Values estimated by a neural network for known or invented materials (not first-principles results):

With ML-r²SCAN, we obtain for the Y-Co-Cu compound YCo2Cu3 [P6/mmm, no. 191] an ε_2^inter(3 eV) of 12.0.
Calculations on Ca4Ga2SiSn2GePt2 [Imm2] with ML-r²SCAN yield an ε_2^inter(3 eV) of 14.4.